ML estimates.

With ML-r²SCAN with HSE06 band edges, we obtain for Rb vacancy in RbFeO3 in Pnma (remark: further charges may be stable) an acceptor level (0/1−) above E_v of 1.25 eV. Calculations on a V_S center in CdAl4As4S in R3m, no. 160 with ML-r²SCAN with HSE06 band edges (remark: further charges may be stable) yield an acceptor level (0/1−) above E_v of 1.81 eV. With ML-r²SCAN+rVV10 with HSE06 band edges, we obtain for a N_O center in Bi2O2(SeO3) in Aem2, no. 39 (remark: further charges may be stable) an acceptor level (0/1−) above E_v of 1.06 eV. With ML-r²SCAN+rVV10 with HSE06 band edges, we obtain for Br on S's site in Sc2SSe2 in Immm (remark: further charges may be stable) an acceptor level (0/1−) above E_v of 1.95 eV. Calculations on a Mg_Bi center in Mg2AgBiS4 in Fmm2, no. 42 with ML-HSE06 (remark: further charges may be stable) yield an acceptor level (0/1−) above E_v of 0.06 eV. Calculations on a Co_In center in ordered AgInTe0.5Se1.5 in C2, no. 5 with ML-HSE06 (remark: further charges may be stable) yield an acceptor level (0/1−) above E_v of 0.07 eV. Calculations on Al on Ge's site in GeSe2 in Fdd2 with ML-r²SCAN+rVV10 with HSE06 band edges (remark: further charges may be stable) yield an acceptor level (0/1−) above E_v of 0.70 eV. Calculations on a Li_Zn center in ordered Cd0.25Zn0.75S in P-43m, no. 215 with ML-r²SCAN with HSE06 band edges (remark: further charges may be stable) yield an acceptor level (0/1−) above E_v of 0.26 eV. Calculations on a Mg_Sc center in scandium vanadate in P2/c, no. 13 with ML-DD-RSH-CAM (remark: further charges may be stable) yield an acceptor level (0/1−) above E_v of 1.21 eV. With ML-DD-RSH-CAM, we obtain for a N_S center in ordered CuIn0.5Al0.5S2 in I-42m, no. 121 (remark: further charges may be stable) an acceptor level (0/1−) above E_v of 1.59 eV. With ML-DD-RSH-CAM, we obtain for Te on O's site in Ba8Al4Ga6B12O41 in P4nc (remark: further charges may be stable) an acceptor level (0/1−) above E_v of 6.41 eV. Calculations on a V_Br center in Ca3AsBr3 in Pm-3m, no. 221 with ML-DD-RSH-CAM (remark: further charges may be stable) yield an acceptor level (0/1−) above E_v of 3.07 eV. With ML-HSE06, we obtain for a C_O center in calcium orthogermanate in I4/mmm, no. 139 (remark: further charges may be stable) an acceptor level (0/1−) above E_v of 2.78 eV. Calculations on Se vacancy in Cd3GaCuHg2Se7 in Cc with ML-DD-RSH-CAM (remark: further charges may be stable) yield an acceptor level (0/1−) above E_v of 1.23 eV. With ML-r²SCAN with HSE06 band edges, we obtain for an Al_Hf center in BaHf2O5 in C2/m, no. 12 (remark: further charges may be stable) an acceptor level (0/1−) above E_v of 1.07 eV. Calculations on an Al_Ti center in TiSnO4 in I41md, no. 109 with ML-DD-RSH-CAM (remark: further charges may be stable) yield an acceptor level (0/1−) above E_v of 1.22 eV.